## amorphous Fe-Te (20 at.% Te, balance Fe)
ML-r2SCAN results
remark: a learned potential made the glass
static dielectric constant: 15.3

## orthorhombic Ba9Al4Zn2Ga9 (space group P2221, No. 17)
ML-r2SCAN results
predicted band-gap energy: 0.00 eV

## hexagonal Tb3CuSnS7 (space group P63, No. 173), substitutional Ni impurity at the Sn site (Ni_Sn)
ML-r2SCAN with HSE06 band edges results
remark: further charges may be stable; 4f levels left out
(−/0) acceptor level above the valence band: 0.64 eV

## Ba8NiPt7V8 (space group R3)
ML-r2SCAN results
shear modulus: 16.9 GPa

## a-SiO2/(V,Sr)Ox/a-HfO2 (V:Sr = 75:25 in the interlayer)
ML-r2SCAN results
remark: a learned potential made the glass; this method failed a lab check; the HfO2 is largely crystalline
change in threshold voltage: -0.470 V

## RbTbS2(10-14) (R-3m)/Fe3Al2Si3(001) (P-1) interface
ML-r2SCAN+rVV10 with HSE06 band edges results
remark: 4f levels left out
valence-band offset (film minus the substrate): -2.16 eV

## β-Al0.75Ga1.25O3/β-Al0.5In0.25Ga1.25O3 on β-Al0.25Ga1.75O3(010)
an ML model of a dielectric-dependent hybrid with spin–orbit coupling results
remark: this method failed a lab check
conduction-band offset (second layer minus the first layer): -0.58 eV

## orthorhombic Mg3Zn4Ga4 (space group Immm, No. 71)
ML-r2SCAN results
predicted band-gap energy: 0.00 eV

## PtO2(100) (Pnnm)/SrGd2O4(001) (Pnma) interface
ML-r2SCAN+rVV10 with HSE06 band edges results
remark: 4f levels left out
valence-band offset (film minus the substrate): 0.34 eV

## monoclinic Cu2Al2TeS3 (space group C2, No. 5)
ML-r2SCAN+rVV10 results
average linear thermal expansivity at T = 300 K: 8.3 ×10⁻⁶ K⁻¹

## Ho/ZnO(0001)
ML-r2SCAN results
interfacial energy γ: -7.10 J/m²

## K solute in Co at 850 K
ML-r2SCAN results
free energy of grain boundary segregation: -1.85 eV